ZrSiSb in P4/nmm, vacancy-mediated Sb self-diffusion, path: the easiest | ML-r2SCAN+rVV10 on a learned potential's paths | activation barrier for hopping: 1.2 eV
amorphous 48.5SiO2·18.3Al2O3·33.1SrO | ML-DFT-HSE06 (remark: a learned potential made the glass) | estimated bandgap energy with band tails included: 5.4 eV
two-layer Ta3GeTe6 slab | ML-r2SCAN+rVV10 (remark: this method failed a lab check) | interfacial work of separation: 0.36 J/m²
Al0.75Ga0.25Sb/In0.3125Al0.6875Sb on InAs(001) | ML-HSE06+SOC (remark: this method failed a lab check) | valence band offset (Al0.75Ga0.25Sb relative to In0.3125Al0.6875Sb): -0.1 eV
Rb3Ag3As2 in R-3m, v_As center | ML-DD-RSH-CAM (remark: further charges may be stable) | ε(+1/0) − E_v: 1.9 eV
CuNbO3(021) [C2/m]/CaP(10-10) [P-62m] junction | ML-r2SCAN+rVV10 (remark: this method failed a lab check) | separation work: 1.8 J/m²
KIr2B2 in R-3m | ML-r2SCAN+rVV10 | E_form: -0.2 eV per atom
YNi2Si in Pnma, Ni migration by the interstitial mechanism, path: the easiest | ML-r2SCAN on a learned potential's paths | activation barrier for hopping: 0.5 eV
HfAl3 on H-terminated diamond(110) | ML-r2SCAN with HSE06 band edges (remark: this method failed a lab check) | n-type Schottky barrier height: 4.9 eV
Sr2Cu3O4Cl2 in I4/mmm | ML-DFT-r2SCAN | bulk elastic modulus: 63 GPa
Zr7Sn16TcO47F in Cm | ML-DFT-HSE06 | estimated VBM–CBM gap: 2.2 eV
ScTiTe4 in P2/m | ML-r2SCAN+rVV10 | bulk elastic modulus: 31 GPa